Properties predicted by machine learning for possibly hypothetical materials

Crystal  Theory  Ev(Ga₄GeO₈) - Ev(SnTe) [eV]
C2/m Ga4GeO8(001) on Fm-3m SnTe(110)  ML-r²SCAN+rVV10 with HSE06 band edges  -4.05